Estimates, from a fitted model

# ML-estimated volume per atom [Å³]; ML-estimated characteristic Debye temperature [kelvin]; ML-estimated enthalpy of formation [eV/atom]
Dy5Au2Sb4 is 26 227 -1.10
Eu2Ir17 (P63/mmc) is 15.6 316 -0.17
LiAlSb2O7 is 10.7 554 -2.15
Co4DyFe is 14.0 326 -0.19
F12MgPbPd2 is 13.3 269 -2.04
InO2Rb (R-3m) is 15.2 362 -1.82
CsSe3Sn is 35 127 -0.80
Ce3Mn2Au6 is 21 158 -0.60
InH4C6S2N4 is 14.2 207 0.12
Cu2MgSe4Sn is 24 238 -0.62
Zr2.91Ce0.09N4 is 11.3 577 -1.77
BrO8Pb2Se2V is 16.3 234 -1.39
MoNP is 11.7 688 -0.52
B5CdO10Tb is 9.7 587 -2.76
LiO2Sn is 12.5 377 -1.93
BH8KN2 is 10.2 332 -0.35